Within ML-r²SCAN on a learned potential's paths, v_O migration in V3O [R-3c] (path: the easiest) is found to have a diffusion energy barrier of 2.11 eV.
Within ML-r²SCAN on a learned potential's paths, V_Ti migration in TiMgO3 [R-3] (ion charge: 1, path: the easiest) is found to have a diffusion energy barrier of 2.27 eV.
Within ML-HSE06 on a learned potential's paths, V_O migration in Sr2GaO3Cl [P4/nmm] (ion charge: -2, path: the easiest) is found to have a diffusion energy barrier of 0.55 eV.
Within ML-r²SCAN on a learned potential's paths, diffusion of interstitial Ba in Ba3Ti2O7 [I4/mmm] (ion charge: 2, path: the easiest) is found to have a diffusion energy barrier of 0.90 eV.
Within ML-r²SCAN on a learned potential's paths, Ba migration by the vacancy mechanism in BaMoO4 [P21/m] (charge: 2, path: the easiest) is found to have a diffusion energy barrier of 1.19 eV.
Within ML-r²SCAN+rVV10 on a learned potential's paths, V_Pr migration in Pr2Se2S [R-3m] (ion charge: 3, path: the easiest) is found to have a diffusion energy barrier of 1.47 eV.
Within ML-HSE06 on a learned potential's paths, In migration by the vacancy mechanism in GaIn3P4 [P-43m] (charge: 3, path: the easiest) is found to have a diffusion energy barrier of 1.71 eV.
Within ML-r²SCAN on a learned potential's paths, V_O migration in ZnMo2O4 [Ima2] (path: the easiest) is found to have a diffusion energy barrier of 1.22 eV.
Be migration by the vacancy mechanism in BeSe [F-43m] (charge: 2, path: the easiest) was studied in ML-HSE06 on a learned potential's paths, where its diffusion energy barrier equals 1.65 eV.
V_V migration in Mg32CrV7O40 [P4/m] (ion charge: 2, path: the easiest) was studied in ML-r²SCAN+U on a learned potential's paths, where its diffusion energy barrier equals 2.83 eV.
O migration by the vacancy mechanism in Pr3V3Si4O16 [P3121] (charge: -2, path: the easiest) was studied in ML-r²SCAN+U on a learned potential's paths, where its diffusion energy barrier equals 0.82 eV.
V_Ni migration in Ni3VO5 [Pbcm] (ion charge: 2, path: the easiest) was studied in ML-HSE06 on a learned potential's paths, where its diffusion energy barrier equals 0.92 eV.
V_Ac migration in Ac2VO5 [C2/c] (ion charge: 3, path: the easiest) was studied in ML-r²SCAN+U on a learned potential's paths, where its diffusion energy barrier equals 1.83 eV.
V_O migration in Ge3RuO8 [Immm] (path: the easiest) was studied in ML-r²SCAN on a learned potential's paths, where its diffusion energy barrier equals 1.56 eV.
La migration by the vacancy mechanism in La5U2O12 [C2/m] (charge: 3, path: the easiest) was studied in ML-HSE06 on a learned potential's paths, where its diffusion energy barrier equals 2.59 eV.
Within ML-r²SCAN on a learned potential's paths, diffusion of interstitial W in W4SeS7 [P6_3mc] (ion charge: 1, path: the easiest) is found to have a diffusion energy barrier of 1.19 eV.